{"compound": "MnSe2", "space_group": "No. 12", "method": "ML-r2SCAN", "ε_elec from r2SCAN": 18}
{"compound": "Li2MgHf2N4", "space_group": "No. 166", "method": "ML-r2SCAN", "high-frequency dielectric constant ε∞": 6.7}
{"compound": "LiBeBO3", "space_group": "No. 14", "method": "ML-r2SCAN", "high-frequency dielectric constant ε∞": 2.6}
{"compound": "NaSCN", "space_group": "No. 62", "method": "ML-r2SCAN", "ε_elec from r2SCAN": 2.7}
{"compound": "MnO2", "space_group": "P63mc", "method": "ML-r2SCAN and r2SCAN+rVV10", "high-frequency dielectric constant ε∞": 7.1}
{"compound": "Mn2Al3CrTe6Se2", "space_group": "No. 1", "method": "ML-r2SCAN and HSE06", "high-frequency dielectric constant ε∞": 6.9}
{"compound": "ZnHfN2", "space_group": "No. 156", "method": "ML-r2SCAN", "ε_elec from r2SCAN": 7.4}
{"compound": "MoSi2O6", "space_group": "No. 15", "method": "ML-r2SCAN+U and HSE06", "high-frequency dielectric constant ε∞": 3.3}
{"compound": "NiCl4O11", "space_group": "No. 14", "method": "ML-r2SCAN+U and HSE06", "high-frequency dielectric constant ε∞": 2.6}
{"compound": "AgInCr4Se8", "space_group": "F-43m", "method": "ML-HSEsol", "high-frequency dielectric constant ε∞": 10}
{"compound": "CsSmP2S6", "space_group": "No. 4", "method": "ML-r2SCAN+U and HSE06", "high-frequency dielectric constant ε∞": 4.4}
{"compound": "NdCuO3", "space_group": "No. 47", "method": "ML-PBEsol+U", "high-frequency dielectric constant ε∞": 10}